Machine-learning estimates, not calculations

At the ML-HSE06 hybrid DFT level, a Li-on-Ga substitution paired with a vacancy on the Ga sublattice in GaN shows a binding energy (positive if they attract) (between neutral defects) of 1.85 eV.
At the estimated HSE06 hybrid DFT level, Fe on Hf's site next to Re on Hf's site in monoclinic HfO2 in P21/c shows a binding energy (positive if they attract) (Fe_Hf(-2) + Re_Hf(+1) → Fe_Hf–Re_Hf(-1)) of 0.61 eV.
At the estimated HSE06 hybrid DFT level, a Ti-on-Si substitution paired with a Ni interstitial defect in 4H-SiC shows a binding energy (positive if they attract) (Ti_Si(0) + Ni_i(+2) → Ti_Si–Ni_i(+2)) of 0.46 eV.
According to estimated HSE06 hybrid DFT, P on a lattice site paired with a Cr interstitial defect in Si has a binding energy (positive if they attract) (between neutral defects) of 0.16 eV.